Within ML-r²SCAN, C6H16I2N2Pd (space group C2/c) is found to have an electronic permittivity by r2SCAN of 3.29. Within ML-r²SCAN+U, RaSbO2At (space group Cmcm) is found to have an electronic permittivity of 4.52.